* orthorhombic As<sub>2</sub>P<sub>2</sub>Rb<sub>2</sub>S<sub>14</sub>V (Cmce): ML-r²SCAN + SOC linear-in-k valence-band spin-splitting parameter 0.0000 eV Å
* rhombohedral CdNPZr (R-3m): ML-r²SCAN + SOC linear-in-k valence-band spin-splitting parameter 0.0000 eV Å
* triclinic C<sub>12</sub>H<sub>8</sub>As<sub>4</sub>O<sub>9</sub> (P-1): ML-r²SCAN + SOC linear-in-k valence-band spin-splitting parameter 0.0000 eV Å
* rhombohedral Cl<sub>48</sub>KLi<sub>7</sub>Pb<sub>16</sub>Rb<sub>8</sub> (R3m): ML-r²SCAN + SOC linear-in-k valence-band spin-splitting parameter 0.0952 eV Å
* SrCdAs2F14 (Aea2): ML-r²SCAN + SOC linear-in-k valence-band spin-splitting parameter 0.0608 eV Å
* orthorhombic BaGa<sub>4</sub>Te<sub>7</sub> (Pmn2<sub>1</sub>): ML-r²SCAN + SOC linear-in-k valence-band spin-splitting parameter 0.1595 eV Å
* monoclinic Lu<sub>2</sub>O<sub>4</sub>Zn (C2/m): ML-r²SCAN + SOC linear-in-k valence-band spin-splitting parameter 0.0000 eV Å
* orthorhombic SrGa<sub>2</sub>Se<sub>4</sub> (strontium selenogallate) (Cccm): ML-r²SCAN + SOC linear-in-k valence-band spin-splitting parameter 0.0000 eV Å